Sr23HgSi8O40 (P2) was studied in ML-r²SCAN, where its cohesive energy equals 5.82 eV/atom.
Within ML-r²SCAN, Ga3IrRu2La3 (P-4m2) is found to have a permittivity at 633 nm (ε1) of 2.3.
Ca2Ir3ClGe4 (P-4m2) was studied in ML-r²SCAN, where its interband ε2 (1.5 eV) equals 21.9.
Within ML-r²SCAN, YCo5S8 (F-43m) is found to have an interband ε2 (0.75 eV) of 14.8.
Within ML-r²SCAN, CuRhGe2 (Cmcm) is found to have a universal anisotropy index of 0.81.
MgSi2Se5 (Cmcm) (at 300 K) was studied in ML-r2SCAN+rVV10, where its lattice thermal conductivity equals 2.15 W/(m K).
SnCu3S4 (I-42m) was studied in ML-r2SCAN+rVV10, where its universal anisotropy index equals 1.23.
Within ML-r2SCAN+rVV10, Bi2Cs2O5 (Ima2) is found to have a volume of 20.3 Å³/atom.